All values below are estimates from a machine-learned model of what the named method would give, not calculations or measurements. Some random noise has been added.

Density functional theory with ML-r2SCAN puts the work of separation after relaxation for an interface holding 3.9 atoms of H per square nanometre between TiAl(101) and HfO2(001) (tetragonal zirconia structure) (remark: not checked against measurements) at 1.0 J/m².
[ML-r2SCAN] The separation energy per unit area (after relaxation, impurity kept on the side that minimizes the energy) for Ru(0001) on LiTaO3(10-10) (lithium niobate structure) with 6.4 F atoms per square nanometre between them (remark: not checked against measurements) is about 1.38 J/m².
If ML-r2SCAN is used for Ru(0001)/PbO(001) (litharge structure) with 4.2 atoms of H per square nanometre between film and substrate (remark: not checked against measurements), the resulting relaxed work of separation is 0.6 J/m2.
The work of separation (relaxed separated slabs minus the joined interface, per unit area, with the impurity on its preferred side) obtained with ML-r2SCAN+rVV10 for Sr(001) in contact with YSi(010) (CrB structure) across an interface containing 6.4e14 atoms/cm² of C (remark: this method has passed no lab check, and failed one on pairs that react) is about 1.6 J/m2.
Checked the ML-r2SCAN+rVV10 interfacial work of separation for the Tl(0001)/Pd2Si(0001) (Fe2P structure) boundary decorated with 13.8 atoms of Al per square nanometre (remark: this method has passed no lab check, and failed one on pairs that react) and got about 0.95 J/m2.
In the case of the Re(0001)/Hf-ended orthorhombic perovskite-type SrHfO3(010) boundary decorated with Al at 0.20 monolayer coverage (remark: this method failed a lab check: a work of adhesion's change between two substrates), the work of separation (relaxed separated slabs minus the joined interface, per unit area, with the impurity on its preferred side) from ML-r2SCAN+rVV10 is 1.7 J/m2.
The ML-r2SCAN number for the relaxed separation energy per unit area of an interface holding 0.18 ML of O between Ta(110) and Pd2Si(10-11) (Fe2P structure) (remark: not checked against measurements) is 2.6 J/m².
The entry for Cr(110) in contact with KCl(110) (rock salt structure) across an interface containing 2.7 atoms/nm² of B (remark: not checked against measurements) records the ML-r2SCAN relaxed separation energy per unit area as 0.29 J/m².
ML-r2SCAN+rVV10 impurity-modified work of separation for Rh(111) on CuAl2-type Ni2B(101) with Zr at 0.25 monolayer coverage between them (remark: this method has passed no lab check, and failed one on pairs that react): 4.1 J/m².
